Rough figures, taken from calculations and perturbed at random.

The segregation energy from bulk In₀.₅Al₀.₅As obtained with approximate DFT-HSE06 for a substitutional Fe impurity (Al or In site) at the In₀.₅Al₀.₅As/InP(001) interface (1.43×10¹⁴ per cm²) is about -0.1 eV.
As for a substitutional Be impurity (Al or Ga site) at the Al₀.₂₅Ga₀.₇₅As/GaAs(001) interface (0.78×10¹⁴ per cm²), the segregation energy from bulk Al₀.₂₅Ga₀.₇₅As with approximate DFT-r2SCAN comes out at about 0.0 eV.
Based on approximate DFT-r2SCAN, the segregation energy from bulk Al₀.₂₅Ga₀.₇₅N for a substitutional Be impurity (Al or Ga site) at the Al₀.₂₅Ga₀.₇₅N/GaN(0001) interface (0.95×10¹⁴ per cm²) is estimated at -0.2 eV.
Note that the approximate DFT-r2SCAN segregation energy from bulk Si for Bi_Ge or Bi_Si at the Si₀.₅Ge₀.₅/Si(001) interface (1.69×10¹⁴ per cm²) (remark: the alloy is an ordered stand-in) is about -0.1 eV.
With approximate DFT-r2SCAN, the segregation energy from bulk Si for Pb_Ge or Pb_Si at the Si₀.₇₅Ge₀.₂₅/Si(110) interface (0.6×10¹⁴ per cm²) (remark: the alloy is an ordered stand-in) is about 0.0 eV.
The predicted segregation energy from bulk GaN for Se in place of N at the interface of AlN on GaN(0001) (2.85×10¹⁴ per cm²), using approximate DFT-HSE06, is about -0.04 eV.
When Cl as an interstitial at the interface of Si0.75Ge0.25 on Si(001) (1.69×10¹⁴ per cm²) (remark: the alloy is an ordered stand-in) is treated with approximate DFT-r2SCAN, the segregation energy from bulk Si is about -0.10 eV.
The approximate DFT-r2SCAN result for the segregation energy from bulk AlN of arsenic occupying the nitrogen site at the boundary between the AlN layer and the underlying GaN(0001) (0.71×10¹⁴ per cm²) is about -1.41 eV.
The approximate DFT-r2SCAN functional places the segregation energy from bulk Ge for the GaAs/Ge(001) heterojunction with Al replacing an interfacial Ge atom (1.55×10¹⁴ per cm²) at about -0.66 eV.
Density functional theory with approximate DFT-r2SCAN puts the segregation energy from bulk Si₀.₂₅Ge₀.₇₅ for interstitial Na at the Ge/Si₀.₂₅Ge₀.₇₅(001) interface (0.79×10¹⁴ per cm²) (remark: the alloy is an ordered stand-in) at 0.0 eV.
